formula; symmetry; case; theory; remark; result
ZnSe0.6875Te0.3125/GaSb on GaAs(001); -; -; ML-HSE06 with spin–orbit coupling; this method failed a lab check; valence band lineup (ZnSe0.6875Te0.3125 measured from GaSb) -1.44 eV
Ba4Te3S; Pmmm; -; ML-r²SCAN+rVV10; without LO-TO splitting; highest Γ-point phonon frequency 160 cm^-1
Ti2VGa2CuAl2; P-4m2; -; ML-r²SCAN; -; heat of formation -0.41 eV per atom
Ti3InN; Pm-3m; (110) slab; ML-r²SCAN; -; electron work function 3.42 eV